# Estimates from a network trained on simulations for known or invented materials (not calculations)

ML-r²SCAN shifted to the HSE06 gap run on lithium hexafluorosilicate in P-31m finished: refractive index along the c axis at 589 nm = 1.40
ML-r²SCAN+U+rVV10 shifted to the HSE06 gap run on Na2CoNi3I2Cl8 in R-3m finished: refractive index along the c axis at 589 nm = 1.91
ML-r²SCAN shifted to the HSE06 gap run on CeWMoO8 in R3 finished: refractive index along the c axis at 589 nm = 2.11
ML-r²SCAN+rVV10 shifted to the HSE06 gap run on RbNiPSe4 in I4/mcm finished: refractive index along the c axis at 589 nm = 2.60
ML-r²SCAN shifted to the HSE06 gap run on Bi(TeO3)F in Pnna finished: refractive index along the c axis at 589 nm = 2.09
ML-r²SCAN+rVV10 shifted to the HSE06 gap run on K4RbScGeBr3Cl7 in P312 finished: refractive index along the c axis at 589 nm = 1.75
ML-r²SCAN shifted to the HSE06 gap run on CsK2CuO2 in I4/mmm finished: refractive index along the c axis at 589 nm = 1.85
ML-r²SCAN+rVV10 shifted to the HSE06 gap run on Sr9La3TlP10 in P21/c finished: refractive index along the c axis at 589 nm = 3.63